Learned estimates of DFT results for known or invented materials.

ML-r2SCAN with hybrid band edges run on amorphous Si₂N₂C₉ on a gallium nitride substrate (remark: a learned potential made the glass; this method failed a lab check) finished: conduction band offset ΔE_c (positive if lower in the semiconductor) = 1.75 eV
ML-r2SCAN with hybrid band edges run on amorphous B0.6Si0.4O1.24N0.31 on GaN (remark: a learned potential made the glass; this method failed a lab check) finished: conduction band offset ΔE_c (positive if lower in the semiconductor) = 4.18 eV
ML-r2SCAN with hybrid band edges run on amorphous Lu0.7Al0.3O1.5 on 4H-SiC (remark: a learned potential made the glass; this method failed a lab check) finished: conduction band offset ΔE_c (positive if lower in the semiconductor) = 0.45 eV
ML-r2SCAN with hybrid band edges run on amorphous Ti₀.₈Ta₀.₂S₂.₁ on a silicon substrate (remark: a learned potential made the glass; this method failed a lab check) finished: conduction band offset ΔE_c (positive if lower in the semiconductor) = 0.59 eV
ML-r2SCAN with hybrid band edges run on amorphous Hf₀.₈Si₀.₂O₁.₂₂N₀.₅₂ on a germanium substrate (remark: a learned potential made the glass; this method failed a lab check) finished: conduction band offset ΔE_c (positive if lower in the semiconductor) = 2.22 eV
ML-r2SCAN with hybrid band edges run on amorphous P0.7Nd0.3O2.35 on GaN (remark: a learned potential made the glass; this method failed a lab check; 4f levels left out) finished: conduction band offset ΔE_c (positive if lower in the semiconductor) = 4.18 eV
ML-r2SCAN with hybrid band edges run on amorphous Al₀.₅Pr₀.₅O₁.₂₉N₀.₁₄ on a 4H-SiC substrate (remark: a learned potential made the glass; this method failed a lab check; 4f levels left out) finished: conduction band offset ΔE_c (positive if lower in the semiconductor) = 0.61 eV
ML-r2SCAN with hybrid band edges run on amorphous B0.9Nb0.1O1.6 on 4H-SiC (remark: a learned potential made the glass; this method failed a lab check) finished: conduction band offset ΔE_c (positive if lower in the semiconductor) = 1.72 eV
ML-r2SCAN with hybrid band edges run on amorphous LaNdO₃ on an indium phosphide substrate (remark: a learned potential made the glass; this method failed a lab check; 4f levels left out) finished: conduction band offset ΔE_c (positive if lower in the semiconductor) = 2.39 eV
ML-r2SCAN with hybrid band edges run on amorphous Hf₀.₃Ge₀.₇O₂ on a gallium nitride substrate (remark: a learned potential made the glass; this method failed a lab check) finished: conduction band offset ΔE_c (positive if lower in the semiconductor) = 1.36 eV
ML-r2SCAN with hybrid band edges run on amorphous Al₀.₈Ta₀.₂O₁.₇ on a 4H-SiC substrate (remark: a learned potential made the glass; this method failed a lab check) finished: conduction band offset ΔE_c (positive if lower in the semiconductor) = 0.92 eV
ML-r2SCAN with hybrid band edges run on amorphous Ba₀.₅Ta₀.₅O₁.₀₇N₀.₄₆ on a 4H-SiC substrate (remark: a learned potential made the glass; this method failed a lab check) finished: conduction band offset ΔE_c (positive if lower in the semiconductor) = 0.26 eV
ML-r2SCAN with hybrid band edges run on amorphous Hf₀.₉Nd₀.₁O₁.₉₅ on a gallium nitride substrate (remark: a learned potential made the glass; this method failed a lab check; 4f levels left out) finished: conduction band offset ΔE_c (positive if lower in the semiconductor) = 1.86 eV
ML-r2SCAN with hybrid band edges run on amorphous SiMgO₃ on a 3C-SiC substrate (remark: a learned potential made the glass; this method failed a lab check) finished: conduction band offset ΔE_c (positive if lower in the semiconductor) = 3.31 eV
ML-r2SCAN with hybrid band edges run on amorphous Sm0.9Ta0.1O1.6 on GaN (remark: a learned potential made the glass; this method failed a lab check; 4f levels left out) finished: conduction band offset ΔE_c (positive if lower in the semiconductor) = 1.40 eV
ML-r2SCAN with hybrid band edges run on amorphous Tm0.5Zn0.5O0.91N0.23 on GaN (remark: a learned potential made the glass; this method failed a lab check; 4f levels left out) finished: conduction band offset ΔE_c (positive if lower in the semiconductor) = 0.26 eV
ML-r2SCAN with hybrid band edges run on amorphous Sn₀.₇Dy₀.₃O₁.₈₅ on an indium arsenide substrate (remark: a learned potential made the glass; this method failed a lab check; 4f levels left out) finished: conduction band offset ΔE_c (positive if lower in the semiconductor) = 0.90 eV
ML-r2SCAN with hybrid band edges run on amorphous Al0.6In0.4O0.91N0.39 on 4H-SiC (remark: a learned potential made the glass; this method failed a lab check) finished: conduction band offset ΔE_c (positive if lower in the semiconductor) = -1.33 eV
ML-r2SCAN with hybrid band edges run on amorphous Sc₀.₇Zr₀.₃O₁.₂Sb₀.₃ on a gallium nitride substrate (remark: a learned potential made the glass; this method failed a lab check) finished: conduction band offset ΔE_c (positive if lower in the semiconductor) = 1.07 eV
ML-r2SCAN with hybrid band edges run on amorphous Sc0.9Mg0.1O1.45 on InAs (remark: a learned potential made the glass; this method failed a lab check) finished: conduction band offset ΔE_c (positive if lower in the semiconductor) = 3.37 eV
ML-r2SCAN with hybrid band edges run on amorphous holmium tantalate on a gallium nitride substrate (remark: a learned potential made the glass; this method failed a lab check; 4f levels left out) finished: conduction band offset ΔE_c (positive if lower in the semiconductor) = 1.60 eV
ML-r2SCAN with hybrid band edges run on amorphous Al0.5Be0.5O1.07N0.12 on monolayer MoS2 (remark: a learned potential made the glass; this method failed a lab check) finished: conduction band offset ΔE_c (positive if lower in the semiconductor) = 2.88 eV
ML-r2SCAN with hybrid band edges run on amorphous Zr2Nb2O9 on monolayer WSe2 (remark: a learned potential made the glass; this method failed a lab check) finished: conduction band offset ΔE_c (positive if lower in the semiconductor) = 0.03 eV
ML-r2SCAN with hybrid band edges run on amorphous Ti₀.₆In₀.₄O₁.₈ on a gallium nitride substrate (remark: a learned potential made the glass; this method failed a lab check) finished: conduction band offset ΔE_c (positive if lower in the semiconductor) = 0.39 eV
ML-r2SCAN with hybrid band edges run on amorphous Al₀.₆Sn₀.₄O₁.₇ on a 1L molybdenum disulfide substrate (remark: a learned potential made the glass; this method failed a lab check) finished: conduction band offset ΔE_c (positive if lower in the semiconductor) = -0.04 eV
ML-r2SCAN with hybrid band edges run on amorphous N0.6Mg0.4O1.3 on monolayer WS2 (remark: a learned potential made the glass; this method failed a lab check) finished: conduction band offset ΔE_c (positive if lower in the semiconductor) = 1.85 eV
ML-r2SCAN with hybrid band edges run on amorphous TaLaO₄ on a 1L tungsten diselenide substrate (remark: a learned potential made the glass; this method failed a lab check) finished: conduction band offset ΔE_c (positive if lower in the semiconductor) = 1.96 eV
ML-r2SCAN with hybrid band edges run on amorphous P₀.₆Sc₀.₄O₂.₁ on a 4H-SiC substrate (remark: a learned potential made the glass; this method failed a lab check) finished: conduction band offset ΔE_c (positive if lower in the semiconductor) = 3.09 eV
ML-r2SCAN with hybrid band edges run on amorphous Ga₀.₈Zr₀.₂O₁.₃₇N₀.₁₅ on a 4H-SiC substrate (remark: a learned potential made the glass; this method failed a lab check) finished: conduction band offset ΔE_c (positive if lower in the semiconductor) = -0.57 eV
ML-r2SCAN with hybrid band edges run on amorphous Al₀.₉Er₀.₁O₁.₅ on a gallium nitride substrate (remark: a learned potential made the glass; this method failed a lab check; 4f levels left out) finished: conduction band offset ΔE_c (positive if lower in the semiconductor) = 2.46 eV
ML-r2SCAN with hybrid band edges run on amorphous Pr0.6Zr0.4O1.46N0.16 on GaN (remark: a learned potential made the glass; this method failed a lab check; 4f levels left out) finished: conduction band offset ΔE_c (positive if lower in the semiconductor) = 1.45 eV
ML-r2SCAN with hybrid band edges run on amorphous Sc₀.₇Ti₀.₃O₁.₆₅ on a germanium substrate (remark: a learned potential made the glass; this method failed a lab check) finished: conduction band offset ΔE_c (positive if lower in the semiconductor) = 2.00 eV